Estimates, from a fitted model

Columns: ML-estimated in-plane lattice constant [Å]; ML-estimated Debye temperature θ_D [K]; ML-estimated temperature of fusion [K]
Co13Sb (Fm-3c): 8.1, 400, 1527
Zr₂InGe₀.₀₆C₀.₉₄ (P6₃/mmc): 3.39, 410, 2163
Rh₀.₇In₀.₃ (Fm3̄m): 4.46, 280, 1669
ZnCo₃O (Pm3̄m): 3.70, 390, 1387
Dy₄Ge₂S₃O₇ (I4₁/amd): 10.4, 370, 1832
Ti₄.₄₄₉₆Ru₀.₄₉₄₄Si₂.₈₃₂Al₀.₂₂₄ (P6₃/mcm): 7.9, 550, 2143
Sr₀.₈₂Ba₀.₁₈MnO₃ (P6₃/mmc): 5.51, 480, 1811
BaMn₀.₈₅Fe₁.₁₅As₂ (I4/mmm): 4.05, 270, 1551